- BaHf0.25Ti0.75O3/BaSnO3, pseudomorphic on BaZrO3(001): an ML model of a dielectric-dependent hybrid with spin–orbit coupling (remark: this method failed a lab check) barrier height for electrons going from the first layer to the second layer -0.90 eV
- chalcopyrite CuAlTe2 (001)/tetragonal InPS4 (100): ML-r2SCAN+rVV10 (remark: this method failed a lab check) work of interfacial separation 0.58 J/m2
- Ni (111)/monolayer WSi2N4 junction: ML-r2SCAN+rVV10 with HSE06 band edges (remark: this method failed a lab check) n-SBH 0.78 eV
- a-Se28Ge27S24Si21: ML-r2SCAN+rVV10 (remark: a learned potential made the glass) material density 3.41 g/cc